# Predictions of a model fitted to DFT for real and hypothetical materials

* orthorhombic Ga3PtMg2 (Cmcm, orthorhombic): ML-r2SCAN C12 59 GPa
* orthorhombic CsSbS2O8 (P212121, orthorhombic): ML-r2SCAN C12 14 GPa
* tetragonal RuPd6Nb (P4/mmm, tetragonal): ML-r2SCAN C12 164 GPa
* CaBe4CN2 (P4/mmm): ML-r2SCAN C12 101 GPa
* Mg3HfSn2 (P-4m2): ML-r2SCAN C12 42 GPa
* V4C2SiS (P-6m2): ML-r2SCAN C12 123 GPa
* monoclinic Zn2NiMg8 (C2/m, monoclinic): ML-r2SCAN C12 31 GPa
* monoclinic OsTi3C4 (C2/m, monoclinic): ML-r2SCAN C12 156 GPa
* tetragonal In2CuGaS4 (I-42m, tetragonal): ML-r2SCAN C12 50 GPa
* Ca5Se7 (P-1): ML-r2SCAN+rVV10 C12 28 GPa
* tetragonal In5IrZr (P4/mmm, tetragonal): ML-r2SCAN C12 53 GPa
* hexagonal Ni8Cu13Zn2 (P63mc, hexagonal): ML-r2SCAN C12 131 GPa
* orthorhombic Ni4Ba3Ge4 (Immm, orthorhombic): ML-r2SCAN C12 38 GPa
* orthorhombic MnGdCsSe3 (Cmcm, orthorhombic): ML-r2SCAN+rVV10 C12 13 GPa
* monoclinic Ga2NiCa8 (C2/m, monoclinic): ML-r2SCAN C12 18 GPa
* trigonal AgGa2Zr4C4 (P-3m1, trigonal): ML-r2SCAN C12 86 GPa